Estimated by a model fitted to DFT

Si-I, oxygen substituting for silicon paired with a manganese atom at an interstitial site; estimated HSE06 (remark: shallow levels aren't counted); transition level below conduction band (0/-1) 0.04 eV